Surrogate-model predictions

Xe (110) with a Sc2S3 (001) overlayer was studied in surrogate r2SCAN+rVV10, where its interfacial work of separation equals 0.16 J/m^2.

Pnma ZrGe(010) on Cmce Ga(111) was studied in surrogate r2SCAN+rVV10, where its interfacial work of separation equals 2.01 J/m^2.

AgTcO4 (112) with a ZnTiO3 (10-14) overlayer was studied in surrogate r2SCAN+rVV10, where its interfacial work of separation equals 0.78 J/m^2.

Ga2Se3 (010) with an YIr2 (110) overlayer was studied in surrogate r2SCAN+rVV10 (remark: this method failed a lab check: work of separation), where its interfacial work of separation equals 2.32 J/m^2.

Co2MnGa (110) with a Co2AlSi2 (11-20) overlayer was studied in surrogate r2SCAN+rVV10, where its interfacial work of separation equals 3.93 J/m^2.

a film of V (110) on X2 oxyorthosilicate-structured Y2SiO5 (−111) was studied in surrogate r2SCAN+rVV10 (remark: this method failed a lab check: a work of adhesion's change between two substrates), where its interfacial work of separation equals 1.59 J/m^2.

Within surrogate r2SCAN+rVV10, Pm-3m ZrRh3(100) on Fd-3m MgAl2O4(100) (remark: this method failed a lab check: work of separation) is found to have an interfacial work of separation of 2.71 J/m^2.

Cu2O (110) with a tetragonal PbTiO3 (210) overlayer was studied in surrogate r2SCAN+rVV10, where its interfacial work of separation equals 1.58 J/m^2.

Cu2HgSiTe4 (110) with a TaSb2 (001) overlayer was studied in surrogate r2SCAN+rVV10 (remark: this method failed a lab check: work of separation), where its interfacial work of separation equals 1.51 J/m^2.

Ti (10-10) with a TaP (001) overlayer was studied in surrogate r2SCAN+rVV10, where its interfacial work of separation equals 5.01 J/m^2.

P63/mmc Os(0001) on Pm-3m PaIr3(100) was studied in surrogate r2SCAN+rVV10, where its interfacial work of separation equals 5.18 J/m^2.

Within surrogate r2SCAN+rVV10, a film of Cu (111) on N-terminated antiperovskite-structured Ti3AlN (111) (remark: this method has passed no lab check, and failed one on pairs that react) is found to have an interfacial work of separation of 2.65 J/m^2.

Within surrogate r2SCAN+rVV10, ScAs (100) with a Ta2Se (001) overlayer is found to have an interfacial work of separation of 0.43 J/m^2.

Within surrogate r2SCAN+rVV10, Ca3AsN (110) with a Cu (111) overlayer (remark: this method failed a lab check: work of separation) is found to have an interfacial work of separation of 1.35 J/m^2.

Within surrogate r2SCAN+rVV10, a film of CoAl (110) on N-terminated δ-MoN-structured MoN (11−20) (remark: this method has passed no lab check, and failed one on pairs that react) is found to have an interfacial work of separation of 2.21 J/m^2.

PtS (001) with a Hf (10-10) overlayer was studied in surrogate r2SCAN+rVV10 (remark: this method failed a lab check: work of separation), where its interfacial work of separation equals 3.99 J/m^2.

SnF4 (001) with a RbI (100) overlayer was studied in surrogate r2SCAN+rVV10, where its interfacial work of separation equals 0.15 J/m^2.

Gd3NbO7 (100) with a cubic GeTe (110) overlayer was studied in surrogate r2SCAN+rVV10, where its interfacial work of separation equals 0.84 J/m^2.

Within surrogate r2SCAN+rVV10, bcc W (110) with a Ta2Ni (211) overlayer is found to have an interfacial work of separation of 5.42 J/m^2.

Within surrogate r2SCAN+rVV10, SiO2 (100) (I-42d) with a CsPbF3 (100) overlayer is found to have an interfacial work of separation of 1.03 J/m^2.

InP (111)A with a Ru (0001) overlayer was studied in surrogate r2SCAN+rVV10 (remark: this method failed a lab check: work of separation), where its interfacial work of separation equals 3.46 J/m^2.

YNiSb (110) with a SnSe (100) (Pnma) overlayer was studied in surrogate r2SCAN+rVV10, where its interfacial work of separation equals 1.11 J/m^2.

LaOS (201) with a TaN (11-20) (P-62m) overlayer was studied in surrogate r2SCAN+rVV10 (remark: this method failed a lab check: work of separation), where its interfacial work of separation equals 1.23 J/m^2.

R-3m Sb(0001) on I41/amd Mo2N(101) was studied in surrogate r2SCAN+rVV10, where its interfacial work of separation equals 2.78 J/m^2.